Estimates, from a fitted model

For each compound: ML-estimated elastic constant c33 [GPa]; ML-estimated Vickers hardness [GPa]
Ca0.05Ti0.95B1.97 = 427, 26.3
F2 = 11.0, 0.52
B1 Hf3 N5 = 403, 21.7
RbBi4F13 [I4/m] = 69, 1.67
CeCo8CuGe4 [I4/mcm] = 280, 8.7
Li7 Nb1 O24 S6 = 60, 2.92
K3LiCd2SeO7 = 95, 2.34
Cr4 Li6 Na2 O18 Si1 = 90, 3.68
B2 Eu2 N8 Sn3 = 244, 12.1
C1 S1 = 8.0, 1.09
Bi0.94Sb0.06 = 41.6, 0.210
Cl3 F5 Sr4 = 86, 1.05
H2 I1 N3 = 19.1, 0.85
Ga4 Ni3 Sn6 Yb1 = 164, 4.12
Ba4 Na1 O12 P3 [I-42d, #122] = 142, 4.27
Au5 Si2 = 167, 2.95
Cr2 Na1 O8 Rb3 = 58, 2.03
Te0.97Se0.03 = 66, 0.72
PrB2 = 281, 11.6
GdN0.99O0.01 = 309, 12.0
Al2 As6 Ba3 H6 O18 = 81, 3.68
GaAsSe4 = 41.6, 1.79
TlP3 = 47.9, 2.19